Surrogate-model predictions

Tl(0001) in contact with ZrSiO4(101)
functional: ML-estimated r2SCAN+rVV10
remark: this method failed a lab check: a work of adhesion's change between two substrates
work of separation: 0.8 J/m²

NiAl(110) on Ti-ended Ti2AlC(0001) (211 MAX structure)
functional: ML-estimated r2SCAN+rVV10
remark: this method has passed no lab check, and failed one on pairs that react
work of separation: 4.2 J/m²

TiSi2(001) [Fddd]/cubic InP(111)B junction
functional: ML-estimated r2SCAN+rVV10
remark: this method failed a lab check: work of separation
work of separation: 2 J/m²

rhombohedral Bi(01-15)/tetragonal TaAs(103) junction
functional: ML-estimated r2SCAN+rVV10
work of separation: 0.8 J/m²